Estimated by a model fitted to DFT

formula, functional, remark, ideal work of separation (W_sep) [J/m2]
Ba₂Nb₅O₉(001) deposited on AlSb(100), ML-estimated r2SCAN+rVV10, this method failed a lab check: work of separation, 1.51